Surrogate-model predictions for possibly hypothetical materials.

* AuCa11Zn17 in #55: ML-DFT-r2SCAN elastic shear modulus 22.3 GPa
* β-Al1.25In0.25Ga0.5O3/β-AlIn0.25Ga0.75O3 heterostructure, strained to β-In0.25Ga1.75O3 (001): an ML model of a dielectric-dependent hybrid + spin-orbit coupling (remark: this method failed a lab check) conduction band offset E_c(β-AlIn0.25Ga0.75O3) − E_c(β-Al1.25In0.25Ga0.5O3) -0.12 eV
* Fm-3m Mg2Si(111) on Fd-3m Si(100), fit 2: ML-r2SCAN+rVV10 (remark: this method failed a lab check) work of separation (WoS) 1.34 J/m²
* B2 TbMg(100) on a tetragonal CuGaSe2(110) substrate: ML-r2SCAN+rVV10 (remark: this method failed a lab check) work of separation (WoS) 2.62 J/m²
* CaFNaO6Si2Sr in #19: ML-DFT-r2SCAN hole effective mass m_h* 9.1 m₀
* CoSiZr in #129, neutral V_{Si} defect, Si-rich: ML-DFT-r2SCAN E_form 4.03 eV
* Mg8PtIn2 in Immm, (112) surface: an ML model of the study of adsorption in HSE06+D4 (starting from r2SCAN's structures) HSE06+D4 adsorption energy of hydrogen -0.42 eV
* O16PbPd3Sn2V2 in #14: ML-DFT-r2SCAN average linear thermal expansivity at room temperature 6.2 ppm/°C